Estimates, from a fitted model

# ML-estimated energy gap [eV]; ML-estimated thermal conductivity [W/(cm K)]; ML-estimated formation enthalpy [eV per atom]; ML-estimated Debye θ [K]; ML-estimated melting point [K]
LaAgTeS | 1.77 0.0097 -1.44 206 1500
SbW2Cl15 | 2.40 0.0082 -0.89 145 430
Cu3PCl3 | 2.14 0.0073 -0.62 219 740
BaAgB3Te6 | 1.42 0.0115 -0.29 161 1000
GaSe8Zn4 | 1.96 0.0202 -0.67 241 1200
Ba2YGaTe3.35S1.65 | 1.47 0.0073 -1.65 197 1500
Sr3CrO6 | 1.45 0.0231 -2.73 337 1600
Bi1.24Sb0.76Te2.5Se0.5 | 0.19 0.0091 -0.17 166 860
Sr9Hg2S9Cl4O25 | 4.41 0.0111 -2.22 290 1100
TiCo0.49Ni0.51O3 | 2.26 0.0363 -2.48 565 1800
Mo0.4W0.6O0.62Se1.38 | 1.41 0.125 -1.00 251 1500
Be6ZnIn6Te16 | 1.53 0.0220 -0.42 203 1200
Sn2SBr2 | 2.11 0.0059 -0.69 160 680
Ba2P3FO9 | 7.47 0.0144 -3.02 372 1400
PrNbO4 | 4.52 0.0275 -3.39 391 2000
Y1.8In0.2S3 | 2.57 0.0170 -2.20 316 1700
Sn0.89Ge0.11Se | 0.85 0.0086 -0.42 189 920
In0.96Tl0.04N | 0.91 0.360 -0.07 376 1500
Sb1.6Bi0.4Se2.73S0.27 | 1.00 0.0061 -0.26 176 860
RbTaGeSe5 | 1.38 0.0072 -0.81 163 1100
Rb9Al2ZnAs3Se13 | 2.06 0.00489 -1.07 153 910
RbNb(PO4)2 | 3.89 0.0260 -2.63 339 1300
InCuO3 | 1.60 0.085 -1.25 430 1500
KFeV2O7 | 1.75 0.0276 -2.25 378 1200